# Values estimated by a neural network for real and hypothetical materials (not calculations)

Compound  Symmetry  System  Functional  Remark  Result
CaThN2  P42/m  -  ML-r2SCAN meta-GGA  -  predicted bandgap energy 1.49 eV
Ti4ZnGeC2  P-6m2  -  ML-GGA-PBEsol  -  shear modulus of elasticity 97 GPa
(11$\bar{1}$) Mg$_{2}$Cr$_{2}$CoRhS$_{8}$ surface  C2/c, No. 15  -  ML-r2SCAN+rVV10  -  surface energy σ 1.01 J/m²
AgAuO2  P21/c  N on O's site  ML-HSE06 hybrid DFT  further charges may be stable  acceptor ionization energy (-/0) 1.28 eV
WSi$_{2}$ (110)/Ni (111) interface  -  -  ML-r2SCAN+rVV10  this method failed a lab check  reversible work per unit area to separate the interface into two free surfaces 4.63 J/m²
interface of In$_{0.1875}$Ga$_{0.8125}$As with AlAs$_{0.875}$P$_{0.125}$ on GaAs(001)  -  -  ML-HSE06 with spin–orbit coupling  this method failed a lab check  valence band offset ΔE$_{v}$ (positive if lower in AlAs$_{0.875}$P$_{0.125}$) 0.71 eV
C$_{14}$H$_{12}$N$_{2}$O$_{8}$  P$\bar{1}$, No. 2  C interstitial migration, ion charge: 2, path: the easiest  ML-r2SCAN+rVV10 on a learned potential's paths  -  migration energy ΔE$_{m}$ 0.79 eV
Zr$_{2}$MoZn$_{2}$  P4/mbm, No. 127  -  ML-r2SCAN, quasi-harmonic to first order  -  mean linear thermal expansion coefficient at 300 K from r2SCAN 9.0 10⁻⁶/K
antimony  R$\bar{3}$m, No. 166  dilute solid solution of tellurium  ML-r2SCAN+rVV10  -  solution energy relative to the elemental solute -0.04 eV
Pr2O3  P-3m1  at 300 K  ML-r2SCAN meta-GGA  -  isotopically pure lattice thermal conductivity 5.4 W/(m·K)
BaBi2O4  C2/m  neutral Bi vacancy, Bi-rich  ML-r2SCAN+rVV10  -  formation enthalpy 5.13 eV
Fe$_{52}$Ti$_{16}$Co$_{13}$P$_{19}$ glass (at.%)  -  -  ML-r2SCAN meta-GGA  a learned potential made the glass  dens. 6.74 g/cc
Be3Zn2Cr4Se3S8  P-4m2  (001) surface, from the bulk band edges  ML-HSE06 hybrid DFT  -  ionization energy 5.95 eV
amorphous Ta37Ti26Hf25Zr12 oxide  -  -  ML-r2SCAN with HSE06's shift  a learned potential made the glass; this method failed a lab check  predicted optical band gap E$_{g}$ from the Tauc plot 4.39 eV
crystalline W$_{3}$AlN$_{4}$/amorphous HfSiO$_{4}$, with 4.5 O/nm² at the interface  -  -  ML-r2SCAN meta-GGA  a learned potential made the glass  work of separation W$_{sep}$ without relaxation 3.04 J/m²
K$_{2}$ZrGe$_{2}$O$_{7}$  C2/c, No. 15  -  ML-r2SCAN meta-GGA  -  effective mass of electrons 0.54 mₑ